Machine-learning estimates, not calculations

[ML-predicted DFT-HSE06] 3C-SiC (F-43m, #216), vacancy-assisted diffusion of substitutional As on Si sites, +2 charge state: migration barrier = 7.11 eV